amorphous In61Sn23Zn16 oxide was studied in ML-DFT-r2SCAN (remark: a learned potential made the glass), where its static dielectric constant equals 16.

Within ML-DFT-r2SCAN, amorphous Si83B12Ca5 oxide (remark: a learned potential made the glass) is found to have a static dielectric constant of 4.2.

Within ML-DFT-r2SCAN, a-NbAlTaOx (Nb:Al:Ta = 73:21:6) (remark: a learned potential made the glass) is found to have a static dielectric constant of 18.

Within ML-DFT-r2SCAN, amorphous silicon hafnium oxide (Hf/(Si+Hf) = 0.25) (remark: a learned potential made the glass) is found to have a static dielectric constant of 5.8.

Within ML-DFT-r2SCAN, a-Sr-Zr-Sc-O-N (cation ratio Sr:Zr:Sc = 55:37:8, N/(N+O) = 0.2) (remark: a learned potential made the glass) is found to have a static dielectric constant of 17.

Within ML-DFT-r2SCAN, a-Si–As–Sb–Se (3 at.% Si, 49 at.% As, 13 at.% Sb and 35 at.% Se) (remark: a learned potential made the glass) is found to have a static dielectric constant of 16.

Within ML-DFT-r2SCAN, amorphous hafnium tantalum zirconium oxide (Ta/(Hf+Ta+Zr) = 0.12, Zr/(Hf+Ta+Zr) = 0.04) (remark: a learned potential made the glass) is found to have a static dielectric constant of 20.

amorphous Si91Ni9 oxynitride with 79% N was studied in ML-DFT-r2SCAN (remark: a learned potential made the glass), where its static dielectric constant equals 8.